{"compound": "La1 Pd3 Zn2", "space_group": "P6/mmm", "method": "ML-DFT (r2SCAN)", "universal anisotropy index": 0.101}
{"compound": "Ag3 Cl16 In1 Na12", "space_group": "Im-3m", "method": "ML-r2SCAN+rVV10 shifted to the HSE06 gap", "refractive index at 589 nm": 1.75}
{"compound": "Fe4 Y1 Zr3", "space_group": "P63/mmc", "method": "ML-DFT (r2SCAN)", "highest phonon frequency [cm-1]": 260}
{"compound": "B4 Co4 La1", "space_group": "P42/n", "method": "ML-DFT (r2SCAN)", "rms Fermi velocity [×10⁵ m/s]": 1.95}
{"compound": "Na2CdSiO4", "space_group": "I-42m", "method": "ML-r2SCAN and r2SCAN+rVV10", "reflectance below the gap": 0.0677}
{"compound": "Ba1 Cu1 F6 Sr1", "space_group": "I4/mmm", "method": "ML-DFT (r2SCAN)", "electron mass (in the ab plane) [m_e]": 12.2}
{"compound": "Ag2GaBSe4", "space_group": "I-4", "method": "ML-DD-r2SCANH with spin-orbit coupling", "excess of the least direct gap over the band gap by DD-r2SCANH [eV]": 0.015}
{"compound": "H24 N8 O10 S28 Zn1", "space_group": "P-1", "method": "ML-r2SCAN+rVV10", "predicted least direct gap [eV]": 2.51}
{"compound": "Ca2Mg3Fe2Ga", "space_group": "Cm", "method": "ML-DFT (r2SCAN)", "interband ε2 (0.5 eV)": 66}
{"compound": "K1 Li2 Nb1 S4", "space_group": "Pmn21", "method": "ML-DFT (r2SCAN)", "electron density of states mass [m_e]": 3.6}
{"compound": "Na4 O4 Po1", "space_group": "Cmcm", "method": "ML-r2SCAN + SOC", "r2SCAN gap with the coupling [eV]": 2.16}
{"compound": "C16H15BrN2O2S", "space_group": "P-1", "method": "ML-r2SCAN + SOC", "valence spin splitting [meV]": 0.00}